Output of a DFT surrogate for real and hypothetical materials (not calculations).

When In0.8125Ga0.1875As/In0.3125Al0.6875As0.375Sb0.625 on Al0.625Ga0.375Sb(001) is calculated with ML-HSE06 + SOC (remark: this method failed a lab check), the conduction band discontinuity ΔEc (positive if higher in In₀.₃₁₂₅Al₀.₆₈₇₅As₀.₃₇₅Sb₀.₆₂₅) is 1.2 eV.

We ran ML-PBE0 on Li₂₀TeSe₈S [#14] and found that its estimated VBM–CBM gap is 4.3 eV.

We ran ML-RPBE on a (101̄0)-oriented surface of SrSb [#194] and found that its energy of adsorption of NH₂ (GGA-RPBE) is -0.1 eV.

We ran ML-HSE06 + SOC on the Hg₀.₅₆₂₅Cd₀.₄₃₇₅S/In₀.₄₃₇₅Al₀.₅₆₂₅As heterojunction grown on ZnTe(001) (remark: this method failed a lab check) and found that its valence band discontinuity ΔEv (positive if higher in Hg₀.₅₆₂₅Cd₀.₄₃₇₅S) is -0.6 eV.

When glassy MgO–B₂O₃–GeO₂ (69.6 mol% MgO, 10.5 mol% B₂O₃, 19.9 mol% GeO₂) is calculated with ML-DFT (r2SCAN) (remark: a learned potential made the glass), the dielectric constant κ (static) is 9.

When Re(0001) on top of ilmenite-structured ZnTiO₃(101̄4) is calculated with ML-r2SCAN+rVV10 with HSE06 band edges, the ΦBn is 1.4 eV.

We ran ML-DFT (r2SCAN) on the ZrO₂–crystalline Mn interface, interfacial oxygen 2 nm⁻² (remark: a learned potential made the glass; this method failed a lab check) and found that its effective work function is 4.2 eV.

We ran ML-r2SCAN+rVV10 on rutile IrO₂(101) grown on A15 Nb₃Au(110) (remark: this method failed a lab check) and found that its W_sep is 5.6 J m⁻².